| compound | method | remark | ε_s |
|---|---|---|---|
| 50.9Y2O3·21.6B2O3·27.6ZrO2 glass | ML-DFT (r2SCAN) | a learned potential made the glass | 16.3 |
| amorphous Ti62Zr23Ta15 oxide | ML-DFT (r2SCAN) | a learned potential made the glass | 27.1 |